Approximate values from a learned model.

ML-r2SCAN meta-GGA predicts that Y₂SnSe₅ [Pbam] has a θD (from mean phonon frequency) of 256 K.
ML-r2SCAN meta-GGA gives LaPd5 [P6/mmm] a θD (from mean phonon frequency) of 230 K.
ML-r2SCAN meta-GGA predicts that AuGaZrO4 [C2/c] has a θD (from mean phonon frequency) of 628 K.
ML-r²SCAN+U predicts that Fe₃(PO₄)₂ [P2₁/c] has a θD (from mean phonon frequency) of 879 K.
ML-r²SCAN+U predicts that SrCo₂Fe(TaO₄)₃ [Imma] has a θD (from mean phonon frequency) of 656 K.
ML-r2SCAN meta-GGA gives Hf4SiC2As [P-6m2] a θD (from mean phonon frequency) of 502 K.
ML-r2SCAN meta-GGA predicts that BaZnGe [P4/nmm] has a θD (from mean phonon frequency) of 207 K.
ML-r2SCAN meta-GGA predicts that CuZrWO₆ [P4₂nm] has a θD (from mean phonon frequency) of 686 K.
ML-r²SCAN+rVV10 predicts that NiPSe₃ [R3̄] has a θD (from mean phonon frequency) of 376 K.
ML-r2SCAN meta-GGA gives Ba₄Sr₂Ti₃Sn₃N₁₂ [I4̄] a θD (from mean phonon frequency) of 596 K.
ML-r2SCAN meta-GGA gives LaYS3 [P21/m] a θD (from mean phonon frequency) of 354 K.
ML-r2SCAN meta-GGA gives TiMo3 [I-43m] a θD (from mean phonon frequency) of 385 K.